Estimated by a model fitted to DFT

Compound & Method & Remark & Result \\
\hline
rhombohedral PtCoO$_{2}$(01$\bar{1}$2) with a cubic PrMg$_{2}$(110) overlayer & ML-predicted r2SCAN+rVV10 & - & work per unit area to separate the interface into two free surfaces 3.31 J m⁻² \\
P6/mmm TiB2(0001) on Fd-3m PrMg2(111) & ML-predicted r2SCAN+rVV10 & - & work per unit area to separate the interface into two free surfaces 4.07 J m⁻² \\
cubic GaAs(111)B with a hexagonal PbI$_{2}$(0001) [4H polytype] overlayer & ML-predicted r2SCAN+rVV10 & - & work per unit area to separate the interface into two free surfaces 0.21 J m⁻² \\
hexagonal V$_{2}$AlC(0001) with a tetragonal CuAl$_{2}$(101) overlayer & ML-predicted r2SCAN+rVV10 & - & work per unit area to separate the interface into two free surfaces 4.08 J m⁻² \\
orthorhombic YCuS$_{2}$(100) with a hexagonal NbN(10$\bar{1}$0) overlayer & ML-predicted r2SCAN+rVV10 & this method failed a lab check: work of separation & work per unit area to separate the interface into two free surfaces 0.33 J m⁻² \\
orthorhombic NdRhO$_{3}$(100) with a cubic NdCd(110) overlayer & ML-predicted r2SCAN+rVV10 & this method failed a lab check: work of separation & work per unit area to separate the interface into two free surfaces 3.81 J m⁻² \\
cubic Lu$_{2}$Ti$_{2}$O$_{7}$(100) with a cubic KI(100) overlayer & ML-predicted r2SCAN+rVV10 & - & work per unit area to separate the interface into two free surfaces 0.64 J m⁻² \\
cubic AuZn(110) with a cubic Pd$_{13}$Te$_{3}$(111) overlayer & ML-predicted r2SCAN+rVV10 & - & work per unit area to separate the interface into two free surfaces 2.97 J m⁻² \\
orthorhombic ZnCl$_{2}$(010) with a tetragonal InGaAs$_{2}$(100) [zincblende (110)] overlayer & ML-predicted r2SCAN+rVV10 & - & work per unit area to separate the interface into two free surfaces 0.63 J m⁻² \\
orthorhombic Ca$_{2}$Si(001) with a tetragonal NiF$_{2}$(100) overlayer & ML-predicted r2SCAN+rVV10 & - & work per unit area to separate the interface into two free surfaces 1.09 J m⁻² \\
hexagonal BeO(10$\bar{1}$0) with a cubic YSb(100) overlayer & ML-predicted r2SCAN+rVV10 & this method failed a lab check: work of separation & work per unit area to separate the interface into two free surfaces 1.13 J m⁻² \\
SnSe(100) (Pnma) with a trigonal PtSe$_{2}$(0001) overlayer & ML-predicted r2SCAN+rVV10 & this method failed a lab check: work of separation & work per unit area to separate the interface into two free surfaces 0.38 J m⁻² \\
orthorhombic BaCl$_{2}$(100) with an orthorhombic RuB$_{2}$(001) overlayer & ML-predicted r2SCAN+rVV10 & this method failed a lab check: work of separation & work per unit area to separate the interface into two free surfaces 0.89 J m⁻² \\
Pm-3m CsPbCl3(100) on P-4m2 InGaAs2(100) [zincblende (110)] & ML-predicted r2SCAN+rVV10 & - & work per unit area to separate the interface into two free surfaces 0.51 J m⁻² \\
tetragonal Fe$_{2}$B(101) with a tetragonal TiSb$_{2}$(101) overlayer & ML-predicted r2SCAN+rVV10 & - & work per unit area to separate the interface into two free surfaces 2.84 J m⁻² \\
CoAl(110) bonded to HfO$_{2}$(110) (polar orthorhombic hafnia type) & ML-predicted r2SCAN+rVV10 & this method failed a lab check: a work of adhesion's change between two substrates & reversible work per unit area to separate the interface into two free surfaces 1.84 J m⁻² \\
cubic HfC(100) with a cubic YSb(100) overlayer & ML-predicted r2SCAN+rVV10 & - & work per unit area to separate the interface into two free surfaces 1.02 J m⁻² \\
Pmc21 AlGaN2(110) [wurtzite (10-10)] on Pnma BaCu2Se2(001) & ML-predicted r2SCAN+rVV10 & - & work per unit area to separate the interface into two free surfaces 1.33 J m⁻² \\
rhombohedral MoS$_{2}$(0001) with an orthorhombic CoGe$_{2}$(110) overlayer & ML-predicted r2SCAN+rVV10 & this method failed a lab check: work of separation & work per unit area to separate the interface into two free surfaces 0.83 J m⁻² \\
P4/nmm HfSiS(001) on P63/mmc NiSb(0001) & ML-predicted r2SCAN+rVV10 & - & work per unit area to separate the interface into two free surfaces 1.82 J m⁻² \\
trigonal Ti$_{6}$O(10$\bar{1}$0) with a cubic YbIn(111) overlayer & ML-predicted r2SCAN+rVV10 & - & work per unit area to separate the interface into two free surfaces 2.96 J m⁻² \\
P6422 TaSi2(0001) on Pm-3m CuAu3(111) & ML-predicted r2SCAN+rVV10 & - & work per unit area to separate the interface into two free surfaces 3.02 J m⁻² \\
orthorhombic Cr$_{3}$C(010) with an orthorhombic NiSi(001) overlayer & ML-predicted r2SCAN+rVV10 & - & work per unit area to separate the interface into two free surfaces 4.74 J m⁻² \\
InSe(0001) (P6$_{3}$/mmc) with a rhombohedral TlErS$_{2}$(0001) overlayer & ML-predicted r2SCAN+rVV10 & - & work per unit area to separate the interface into two free surfaces 0.19 J m⁻² \\